Output of a DFT surrogate for known or invented materials

Ag3Mg2P5O16 in P2/c, No. 13, T/K = 300 by ML-r²SCAN -> isotopically pure lattice thermal conductivity 1.2 W/(m K)
InAlS3 bilayer by ML-r²SCAN+rVV10 (remark: this method failed a lab check) -> work of separation 0.26 J/m²
C15H11AsOS2 in Cc, No. 9 by ML-r²SCANh -> static dielectric constant 4.0
KRb2AlO3 in Pnma by ML-r²SCAN -> electron effective mass 0.4 m_e